Sr₂₀H₃₈Ge₂O₈ [P1̄] by ML-r2SCAN+rVV10 → mean electron effective mass 2.4 electron masses
Sr₁₂Mn₆O₂₃ [P1̄] by ML-r2SCAN+U → mean electron effective mass 3 electron masses
LiPoO₂Br [P2₁/m] by ML-r2SCAN → mean electron effective mass 0.9 electron masses
Ca₃Pu₃TeSe₂O₆ [C2/m] by ML-r2SCAN → mean electron effective mass 9 electron masses
CsTaB₂O₆ [Pmn2₁] by ML-r2SCAN+rVV10 → mean electron effective mass 0.8 electron masses
LiTlBe₂F₆ [C2/c] by ML-r2SCAN → mean electron effective mass 1.1 electron masses
C₄H₁₀BS₃ [P2₁/c] by ML-r2SCAN+rVV10 → mean electron effective mass 3 electron masses
C₁₆H₂₂N₈NiO₁₀ [P1̄] by ML-r2SCAN+rVV10 → mean electron effective mass 9 electron masses
Li₇Ni₅O₁₂ [C2] by ML-r2SCAN+U → mean electron effective mass 5 electron masses
KTlBeBr₄ [P2₁/m] by ML-r2SCAN+rVV10 → mean electron effective mass 0.8 electron masses
ordered NaI₀.₃₇₅Br₀.₆₂₅ [R3̄m] by ML-r2SCAN+rVV10 → mean electron effective mass 0.3 electron masses
BaBi₂AsPO₉ [P1̄] by ML-r2SCAN → mean electron effective mass 1.2 electron masses
Fr₂CeFe₂O₆ [R3̄m] by ML-r2SCAN+U → mean electron effective mass 34 electron masses
Mn4Ga2SnHg2S12 [P1] by ML-r2SCAN → mean electron effective mass 1.5 electron masses
cubic Cr₃B₇O₁₃Cl boracite by ML-r2SCAN+U → mean electron effective mass 29 electron masses
CGeO3 [R-3] by ML-r2SCAN → mean electron effective mass 2.1 electron masses
Br9H10N4O4 [P-1] by ML-r2SCAN+rVV10 → mean electron effective mass 4 electron masses
HgMoAsPSe2 [P3m1] by ML-r2SCAN+rVV10 → mean electron effective mass 0.4 electron masses
Fr₂TlRuF₆ [Fm3̄m] by ML-r2SCAN → mean electron effective mass 26 electron masses
AgCrHfSe4 [I4/mmm] by ML-r2SCAN → mean electron effective mass 0.5 electron masses
Rh₂SiSe₅ [Pbam] by ML-r2SCAN+rVV10 → mean electron effective mass 0.6 electron masses
C₂H₃BF₄LiN [P2₁/c] by ML-r2SCAN+rVV10 → mean electron effective mass 9 electron masses
CsKSe [P4/nmm] by ML-r2SCAN+rVV10 → mean electron effective mass 0.3 electron masses
Si₃As₂P₆Ir₄ [Pna2₁] by ML-r2SCAN → mean electron effective mass 0.6 electron masses
ZnAl2Te2Se2 [C2] by ML-r2SCAN+rVV10 → mean electron effective mass 0.3 electron masses
Na₂KAlCl₆ [Pc] by ML-r2SCAN+rVV10 → mean electron effective mass 0.5 electron masses
Li2MgW2Se8 [P-1] by ML-r2SCAN → mean electron effective mass 1.2 electron masses
CsLiTe [P-6m2] by ML-r2SCAN+rVV10 → mean electron effective mass 0.3 electron masses
K₃LiZr₃S₈ [R3̄m] by ML-r2SCAN → mean electron effective mass 0.8 electron masses
TiSn6F16 [C2/c] by ML-r2SCAN+rVV10 → mean electron effective mass 22 electron masses
ordered MgTe₀.₆Se₀.₄ [I4̄m2] by ML-r2SCAN+rVV10 → mean electron effective mass 0.24 electron masses
FeZr₆Br₁₄ [Cm] by ML-r2SCAN+rVV10 → mean electron effective mass 7 electron masses